Estimates for ideal, clean interfaces

* CuZn(110)/rock salt-structured BaO(110) stack: surrogate r2SCAN+rVV10 (remark: this method failed a lab check: a work of adhesion's change between two substrates) work of separation (WoS) 1.43 J m⁻²
* tetragonal Pb2ZrTiO6(100) [perovskite (110)] grown on cubic RbAu(110): surrogate r2SCAN+rVV10 work of interfacial separation 0.83 J m⁻²
* C49 ZrSi2(001) grown on cubic YZn(100): surrogate r2SCAN+rVV10 work of interfacial separation 2.61 J m⁻²
* tetragonal MoSi2(101) grown on fcc Al(100): surrogate r2SCAN+rVV10 work of interfacial separation 2.52 J m⁻²
* cubic LaRh2(110) grown on half-Heusler TmNiSb(110): surrogate r2SCAN+rVV10 (remark: this method failed a lab check: work of separation) work of interfacial separation 2.65 J m⁻²
* Ti(0001) on Al-ended Ti3AlC2(0001) (312 MAX structure): surrogate r2SCAN+rVV10 (remark: this method has passed no lab check, and failed one on pairs that react) work of separation (WoS) 3.73 J m⁻²
* hexagonal CdSe(11-20) grown on cubic Cs2SnCl6(100): surrogate r2SCAN+rVV10 work of interfacial separation 0.2 J m⁻²
* monoclinic Nb6C5(11-1) grown on β-NaN3(01-12): surrogate r2SCAN+rVV10 (remark: this method failed a lab check: work of separation) work of interfacial separation 1.2 J m⁻²
* tetragonal Ti5Se4(110) grown on monoclinic TiS3(001): surrogate r2SCAN+rVV10 (remark: this method failed a lab check: work of separation) work of interfacial separation 1.05 J m⁻²
* Fm-3m Ag(111) on C2/m NbSb2(001): surrogate r2SCAN+rVV10 work of interfacial separation 1.98 J m⁻²
* rhombohedral GeSb2Te4(0001) grown on rhombohedral ZnGeO3(0001): surrogate r2SCAN+rVV10 work of interfacial separation 0.43 J m⁻²
* Be(0001)/sinoite-structured Si2N2O(110) stack: surrogate r2SCAN+rVV10 (remark: this method failed its lab check) work of separation (WoS) 1.62 J m⁻²